Estimates for ideal, clean interfaces

Ag (001) on top of C54-structured TiSi2 (111) | ML-estimated r2SCAN+rVV10 (remark: this method has passed no lab check, and failed one on pairs that react) | work of interfacial separation per unit area 1.78 J/m²
cubic TaN (100)/SnS (100) stack | ML-estimated r2SCAN+rVV10 (remark: this method failed a lab check: work of separation) | interface separation energy 0.74 J/m²
Pnma ZrGe(001) on Pbam Y4C5(100) | ML-estimated r2SCAN+rVV10 | interface separation energy 1.48 J/m²
ScSb (100)/NdGa2 (10-12) stack | ML-estimated r2SCAN+rVV10 | interface separation energy 1.54 J/m²
TbMg (110)/LuNbO4 (010) stack | ML-estimated r2SCAN+rVV10 (remark: this method failed a lab check: work of separation) | interface separation energy 1.44 J/m²
SrSnO3 (001)/Co3O4 (110) stack | ML-estimated r2SCAN+rVV10 | interface separation energy 2.61 J/m²
BeS (110)/Pb2OClF (010) stack | ML-estimated r2SCAN+rVV10 | interface separation energy 0.37 J/m²
PbZrO3 (001)/ZnIn2Te4 (100) stack | ML-estimated r2SCAN+rVV10 | interface separation energy 0.42 J/m²